Surrogate-model predictions

With ML-predicted r2SCAN+rVV10, we obtain for Pm-3m ScRh3(100) on I-42d CuAlTe2(001) (remark: this method failed a lab check: work of separation) a work of separation of 2.7 J m-2. With ML-predicted r2SCAN+rVV10, we obtain for a LiPd(0001)/Bi2Te2Se(0001) junction (remark: this method failed a lab check: work of separation) a work of separation of 1.32 J m-2. Calculations on Fm-3m LaH2(111) on I4/mmm In(001) with ML-predicted r2SCAN+rVV10 yield a work of separation of 1.37 J m-2. Calculations on P4/mmm CuAu(001) on Cmc21 BaZnF4(010) with ML-predicted r2SCAN+rVV10 (remark: this method failed a lab check: work of separation) yield a work of separation of 0.63 J m-2.